Estimates from a network trained on simulations for known or invented materials.

[ML-r²SCAN] PbHfO4 [P21]: formation energy from the elements = -2.4 eV/atom
[ML-r²SCAN] Cd1 F1 Nb1 O3 [P21/m, monoclinic]: formation energy from the elements = -2.6 eV/atom
[ML-r²SCAN] Cu1 Pd2 Pt4 [C2/m, monoclinic]: formation energy from the elements = 0.0 eV/atom
[ML-r²SCAN] Ag1 Hf2 Ni9 [P4/mmm, tetragonal]: formation energy from the elements = -0.2 eV/atom
[ML-r²SCAN] B2 Gd1 Ru1 [Pnma, orthorhombic]: formation energy from the elements = -0.6 eV/atom
[ML-r²SCAN] Ge21 O20 [Pmmm, orthorhombic]: formation energy from the elements = -1.2 eV/atom
[ML-r²SCAN] Ba3 Ga1 In3 [C2/m, monoclinic]: formation energy from the elements = -0.5 eV/atom
[ML-r2SCAN+rVV10] C1 Sc3 Zn3 [Fd-3m, cubic]: formation energy from the elements = -0.6 eV/atom